Ta15Si14.4Zr4O51.3N15.3 glass
functional: ML-r²SCAN
remark: a learned potential made the glass
formation energy: -2.5 eV/atom

Al14.4Si10.6Ta9.2O65.8 glass
functional: ML-r²SCAN
remark: a learned potential made the glass
formation energy: -3.0 eV/atom

germanium-silicon-antimony-selenium glass (22 at.% Ge, 9 at.% Si, 25 at.% Sb and 44 at.% Se)
functional: ML-r²SCAN+D3
remark: a learned potential made the glass
formation energy: -0.1 eV/atom

amorphous Si93La7 oxynitride with 14% N
functional: ML-r²SCAN
remark: a learned potential made the glass
formation energy: -2.6 eV/atom

germanium-silicon-antimony-tellurium glass (3 at.% Ge, 23 at.% Si, 9 at.% Sb and 65 at.% Te)
functional: ML-r²SCAN+D3
remark: a learned potential made the glass
formation energy: 0.0 eV/atom

Si28.1Mg4.2Ti2.4O65.3 glass
functional: ML-r²SCAN
remark: a learned potential made the glass
formation energy: -2.9 eV/atom

amorphous Si70Mg19La11 oxynitride with 32% N
functional: ML-r²SCAN
remark: a learned potential made the glass
formation energy: -2.4 eV/atom

Ga29.6Ta5.7Ti2.7O58.3N3.7 glass
functional: ML-r²SCAN
remark: a learned potential made the glass
formation energy: -2.3 eV/atom

Si23Al9.9La2.5O64.6 glass
functional: ML-r²SCAN
remark: a learned potential made the glass
formation energy: -3.0 eV/atom

amorphous Si52Te48
functional: ML-r²SCAN+D3
remark: a learned potential made the glass
formation energy: 0.0 eV/atom

amorphous Sb80Y20 oxide
functional: ML-r²SCAN
remark: a learned potential made the glass
formation energy: -2.1 eV/atom

Si28.7Ti5.9O58.3N7.2 glass
functional: ML-r²SCAN
remark: a learned potential made the glass
formation energy: -2.7 eV/atom

amorphous Si97Sr3 oxide
functional: ML-r²SCAN
remark: a learned potential made the glass
formation energy: -2.9 eV/atom

antimony-sulfur glass (26 at.% Sb and 74 at.% S)
functional: ML-r²SCAN+D3
remark: a learned potential made the glass
formation energy: -0.1 eV/atom

silicon-arsenic-antimony-tellurium glass (56 at.% Si, 20 at.% As, 13 at.% Sb and 11 at.% Te)
functional: ML-r²SCAN+D3
remark: a learned potential made the glass
formation energy: -0.1 eV/atom

amorphous Se72Sr28 oxide
functional: ML-r²SCAN
remark: a learned potential made the glass
formation energy: -1.9 eV/atom

amorphous As9Ge91
functional: ML-r²SCAN+D3
remark: a learned potential made the glass
formation energy: -0.1 eV/atom

Ti19Si14.9O62.8N3.3 glass
functional: ML-r²SCAN
remark: a learned potential made the glass
formation energy: -2.8 eV/atom

Si23.9La6.1Ta3.7O66.3 glass
functional: ML-r²SCAN
remark: a learned potential made the glass
formation energy: -3.1 eV/atom

magnesium-antimony-tellurium-selenium glass (9 at.% Mg, 11 at.% Sb, 66 at.% Te and 14 at.% Se)
functional: ML-r²SCAN+D3
remark: a learned potential made the glass
formation energy: -0.1 eV/atom

germanium-arsenic-antimony-tellurium glass (13 at.% Ge, 14 at.% As, 20 at.% Sb and 53 at.% Te)
functional: ML-r²SCAN+D3
remark: a learned potential made the glass
formation energy: 0.1 eV/atom

Al24.4La11.4Si3.5O60.7 glass
functional: ML-r²SCAN
remark: a learned potential made the glass
formation energy: -3.3 eV/atom

germanium-selenium-sulfur glass (5 at.% Ge, 85 at.% Se and 10 at.% S)
functional: ML-r²SCAN+D3
remark: a learned potential made the glass
formation energy: 0.0 eV/atom

amorphous Y55Al25Sc13Ti7 oxide
functional: ML-r²SCAN
remark: a learned potential made the glass
formation energy: -3.5 eV/atom